FeV4Tm3Si2B3 (No. 155) was studied in ML-DFT (r2SCAN), where its modulus of elasticity in shear equals 85 GPa.
Within ML-DFT (r2SCAN), Mn16Ni47C (manganese nickel carbide) (No. 139) is found to have a modulus of elasticity in shear of 97 GPa.
Within ML-DFT (r2SCAN), Zr4V2Ga15Ge3 (zirconium vanadium gallium germanide) (No. 123) is found to have a modulus of elasticity in shear of 64 GPa.
Th2Zr3Si2AgC (No. 127) was studied in ML-DFT (r2SCAN), where its modulus of elasticity in shear equals 66 GPa.
Within ML-DFT (r2SCAN), ThNi2 intermetallic (No. 227) is found to have a modulus of elasticity in shear of 42.0 GPa.
Within ML-DFT (r2SCAN), Cu2Zn3Ga intermetallic (No. 164) is found to have a modulus of elasticity in shear of 34.5 GPa.
Within ML-DFT (r2SCAN), Sc5Sn4 intermetallic (No. 200) is found to have a modulus of elasticity in shear of 34.5 GPa.
CaPdAu2 intermetallic (No. 123) was studied in ML-DFT (r2SCAN), where its modulus of elasticity in shear equals 34.4 GPa.
Fr4Mn3F10 (francium manganese fluoride) (No. 139) was studied in ML-r²SCAN+U, where its modulus of elasticity in shear equals 20.7 GPa.
Within ML-DFT (r2SCAN), La12Ge6Ga (No. 204) is found to have a modulus of elasticity in shear of 19.8 GPa.
Pm2Ga4O9 (promethium gallium oxide) (No. 165) was studied in ML-DFT (r2SCAN), where its modulus of elasticity in shear equals 69 GPa.
KAcTe2 (R32) was studied in ML-r²SCAN+rVV10, where its modulus of elasticity in shear equals 14.8 GPa.